Estimates, from a fitted model

For each compound: ML-estimated band gap [eV]; ML-estimated coefficient of thermal expansion [ppm/K]; ML-estimated thermal conductivity κ [W/(m K)]; ML-estimated melting temperature [K]
In2.085S2.99O0.01: 2.05 12 2.2 1298
LaLiSe2: 2.56 17 1.7 1604
Te0.9S0.1: 0.54 27 1.2 647
Nd3TcO8 (P213): 1.96 9 2.0 1916
Li2TeIrO6: 1.16 14 4.3 1237
BaLi1.2Na0.8GeSe4: 2.54 19 1.1 1181
MoSe1.52Te0.48: 1.42 9 16 1465
AgRhGeSe4: 0.82 11 0.73 1035
Cs6K3EuIn3Cl21: 2.80 29 0.67 914
Na4Ga4Si19: 0.94 9 7.8 1024
RbCrS2: 1.81 14 2.3 1489
TiBi2S5: 0.99 15 0.8 1123
Ca0.03Eu0.97Mg2Bi2: 0.28 14 3.7 1247
HoN0.94P0.06: 1.69 9 6.3 2930
TlPS2: 2.41 20 1.1 693
Pb4SBr6: 2.76 28 0.38 723
MnSe0.8S0.2 (#225): 2.40 13 2.2 1613
Co2B(VO4)3: 1.74 8 3.5 1287
dithallium triselenide: 1.08 20 0.54 645
K1.9Rb0.1FeP2: 0.75 26 2.2 1065
Na7SbO6: 3.66 24 2.8 1348
SmPSe4: 1.93 13 1.4 1169
Li2Cr2S5Ag6O23: 2.93 16 0.8 928
Cd4As2Cl3: 1.91 18 1.0 889
B0.8Au0.2F3: 3.94 26 2.3 362
K3InBr6: 3.47 36 0.64 795
BaGa2Te4: 1.41 17 1.1 1198
MgTiCuPt2O8: 1.91 5.7 3.8 1542
Cs2SnBr0.56Cl5.44: 4.18 40 0.64 790
RbHgSb0.3Y0.7Se3: 2.04 20 0.42 1098
Ca0.6Sr0.4S: 4.34 14 6.8 2380
V2La2BrO9: 3.39 11 2.2 1596